Estimated by a model fitted to DFT

compound, case, theory, energy released by the reaction C_Hf(-2) + Se_O(0) → C_Hf–Se_O(-2) [eV]
polar orthorhombic HfO2, Se_O substitution beside carbon at a hafnium site, ML-HSE06, 2.07